Machine-learning estimates, not calculations

According to ML-estimated r2SCAN+rVV10, P63/mmc Nb2AlC(0001) on Fm-3m CoSi2(110) has a W_sep of 5.11 J/m^2.
According to ML-estimated r2SCAN+rVV10, the LaInO3(100)–Mg(0001) interface (remark: this method failed a lab check: a work of adhesion's change between two substrates) has a W_sep of 1.85 J/m^2.
According to ML-estimated r2SCAN+rVV10, Fd-3m HfMo2(111) deposited on I-4 BAsO4(100) (remark: this method failed a lab check: work of separation) has a W_sep of 3.68 J/m^2.
According to ML-estimated r2SCAN+rVV10, P6_3/mmc Ru(10-10) deposited on P2_1/c Pd7Se2(001) has a W_sep of 3.6 J/m^2.